Approximate values from a learned model for real and hypothetical materials (not simulated directly)

ML-r2SCAN run on GeIr (010) (Pnma, no. 62) finished: work function = 4.83 eV
ML-r2SCAN run on C2CrV2 (0001) (R-3m, no. 166) finished: work function = 4.55 eV
ML-r2SCAN run on Ge8Nb2Ni5Sr2 (201) (P-42m, no. 111) finished: work function = 3.96 eV
ML-r2SCAN run on AlN3Ta (013) (Pmmn, no. 59) finished: work function = 5.57 eV